Properties predicted by machine learning for known or invented materials:

Task: estimate the ML-HSE06 + SOC result for the AlAsSb (Sb fraction 0.8125)/InAlAs (In fraction 0.0625) heterojunction, coherently strained to (001)-oriented GaSb (remark: this method failed a lab check).
Answer: CBM of In0.0625Al0.9375As relative to AlAs0.1875Sb0.8125 -0.49 eV

Q: What does ML-r2SCAN with HSE06 band edges give for a S atom occupying an O lattice site in strontium selenite (space group P2_1/m) (remark: further charges may be stable)?
A: The charge-state transition level (+1/0) referenced to the VBM is 1.49 eV.

Q: What does ML-r2SCAN with HSE06 band edges give for a Ni atom occupying a vanadium lattice site in yttrium vanadate (space group Cmcm) (remark: further charges may be stable)?
A: The acceptor ionization energy (0/-1) is 2.62 eV.

Q: What does ML-r2SCAN+rVV10 give for P63/mmc Ti2GaN(10-10) on Immm LiC(112) (remark: this method failed a lab check)?
A: The ideal work of separation (W_sep) is 0.83 J/m^2.

Task: estimate the ML-DFT (r2SCAN) result for K2HgSb(OH)O3 (space group P-1).
Answer: electron band mass 0.79 m_0

Q: What does ML-DFT (r2SCAN) give for HfTi2CuSe6 (space group R-3)?
A: The compression modulus is 53 GPa.

Q: What does ML-DFT (r2SCAN) give for SiO2/HfO2 (amorphous, oxide dipole layer with Ga/Yb = 50/50) (remark: a learned potential made the glass; this method failed a lab check; the HfO2 is largely crystalline)?
A: The change in threshold voltage is -0.069 V.

Task: estimate the ML-r2SCAN+rVV10 result for K2Cl (space group P63/mmc).
Answer: compression modulus 8.9 GPa

Task: estimate the ML-r2SCAN+rVV10 result for SbAtBr2 (space group C2/m).
Answer: electron band mass 0.43 m_0

Q: What does ML-r2SCAN+rVV10 give for the (001) surface plane of PdPoBr2 (space group P2_1/m)?
A: The surface formation energy is 0.17 J/m^2.

Task: estimate the ML-r2SCAN+U and HSE06 result for Mn3Cd6Ni2O12 (space group P-1).
Answer: static k value 15.7

Q: What does ML-DFT (r2SCAN) give for thallium cadmium trifluoride (space group R3c)?
A: The ion-clamped dielectric constant (r²SCAN) is 3.14.

Q: What does ML-HSE06 + SOC give for the CdSe/ZnSeTe (Te fraction 0.375) heterojunction, coherently strained to (001)-oriented InP (remark: this method failed a lab check)?
A: The VBM of CdSe relative to ZnSe0.625Te0.375 is -0.39 eV.

Task: estimate the ML-DFT (r2SCAN) result for the (110) surface plane of LiMn7Se8 (space group Fm-3m).
Answer: surface formation energy 0.52 J/m^2

Q: What does ML-r2SCAN+rVV10 with HSE06 band edges give for ML WSi2N4 supported on Fe(110) (remark: this method failed a lab check)?
A: The n-type Schottky barrier is 0.93 eV.

Task: estimate the ML-DFT (r2SCAN) result for Ba6Ac2Ga4O15 (space group P2/c).
Answer: ion-clamped dielectric constant (r²SCAN) 3.71